Estimates, from a fitted model

# ML-estimated formation energy [eV/atom]; ML-estimated average atomic volume [Å³]; ML-estimated hardness [gigapascals]; ML-estimated thermal conductivity k [W m⁻¹ K⁻¹]
NiIr2: 0.02, 13.21, 2.53, 72
GdYS3 [Pnma]: -2.4, 22.7, 2.85, 1.3
Ti3N4: -1.6, 9.56, 18.3, 7.1
PdCl4 [P2/c]: -0.41, 24.4, 1.16, 3.0
Ba3As2: -1.2, 36.7, 1.73, 0.9
TmSbO4: -2.7, 12.36, 7.1, 5.5
Mo1.2Pt0.8 [Pmma]: -0.26, 15.20, 6.6, 20
K2Ga2PdCl10: -1.5, 28.2, 1.08, 0.9
IRu2C6Cl7O6 [P21/c]: -0.72, 21.9, 1.82, 2.1
SiW3: -0.13, 14.74, 15.9, 35
RbPrF4: -4.0, 16.63, 1.64, 2.2
Ga2SbPSe4: -0.47, 25.7, 2.41, 1.3
Dy6Sn6Pb2S23: -1.2, 22.6, 2.53, 0.73
Hf4Pb: -0.25, 22.1, 3.07, 13
Ni2As6: -0.19, 17.59, 6.5, 16
NiTeSe3: -0.21, 21.9, 2.04, 1.9
Cs4Si23: -0.08, 21.3, 6.1, 11
LaH1.615F0.285: -1.1, 15.50, 3.49, 21
Rb5AlF8: -3.3, 18.86, 1.36, 0.9
Nb2Ni5: -0.31, 12.56, 6.2, 41
Ca2Ho2O5: -3.6, 14.24, 7.5, 2.2
Be3P2 [P42/nmc]: -0.49, 12.77, 9.5, 22
IrAs2O7: -1.2, 12.20, 8.4, 9
FeBrO: -1.3, 18.41, 3.24, 6.9